* Sr2Ga5Ge in Cmcm: ML-r²SCAN lowest plasmon 12.8 eV
* Y2Ta2Ge2Ho in I4/mmm: ML-r²SCAN lowest plasmon 16.2 eV
* Al4 Fe6 Ga1 Lu1 Ni25 in Pmmm, orthorhombic: ML-r²SCAN lowest plasmon 14.9 eV
* In2 Ni1 Ru3 Ta1 in P4/mbm, tetragonal: ML-r²SCAN lowest plasmon 14.8 eV